These calculated values have been blurred a little, so none is exact

HfZrO4 in Pc, W on Hf's site next to a vacancy of O, an ordered alloy by approximate HSE06 → E_bind ((W_{Hf}–Vac_{O})•••• formed from W_{Hf}•• + Vac_{O}••, positive = bound) -0.17 eV
wurtzite GaN in P63mc, Ca on Ga's site next to interstitial Li by approximate HSE06 → E_bind ((Ca_{Ga}–Liᵢ)× formed from Ca_{Ga}′ + Liᵢ•, positive = bound) -0.03 eV
monoclinic ZrO2 in P21/c, Ge on Zr's site next to Y on Zr's site by approximate HSE06 → E_bind ((Ge_{Zr}–Y_{Zr})× formed from Ge_{Zr}• + Y_{Zr}′, positive = bound) 0.39 eV
wurtzite ZnO, Vac_{Zn}–N_{O} complex by approximate HSE06 (remark: N_O–v_Zn can rearrange into a lower defect) → E_bind ((N_{O}–Vac_{Zn})• formed from N_{O}• + Vac_{Zn}×, positive = bound) 3.9 eV
monoclinic HfO₂ in P2₁/c, No. 14, Fᵢ–Sc_{Hf} complex by approximate HSE06 (remark: Sc_Hf–F_i can rearrange into a lower defect; F_i can rearrange into a lower defect) → E_bind ((Sc_{Hf}–Fᵢ)′′ formed from Sc_{Hf}′ + Fᵢ′, positive = bound) 0.02 eV
4H-SiC, Hᵢ–Al_{Si} complex by approximate HSE06 → E_bind (neutral pair from neutral constituents, positive = bound) 3.21 eV
InGaZnO₄ in P2/m, No. 10, Vac_{In}–Li_{Zn} complex, ordered alloy structure by approximate HSE06 (remark: Li_Zn–v_In(0) can rearrange into a lower defect; the host may rearrange around Li_Zn–v_In(0); Li_Zn–v_In can rearrange into a lower defect; the host may rearrange around v_In(0)) → E_bind ((Li_{Zn}–Vac_{In})× formed from Li_{Zn}× + Vac_{In}×, positive = bound) 0.98 eV
quartz (SiO₂) in P3₂21, No. 154, Vac_{Si}–Vac_{O} complex by approximate HSE06 → E_bind ((Vac_{O}–Vac_{Si})× formed from Vac_{O}× + Vac_{Si}×, positive = bound) 4.58 eV
β-Ga₂O₃ in C2/m, No. 12, Sn_{Ga}–F_{O} complex by approximate HSE06 → E_bind ((F_{O}–Sn_{Ga})× formed from F_{O}• + Sn_{Ga}• + 2 e⁻, positive = bound) -0.02 eV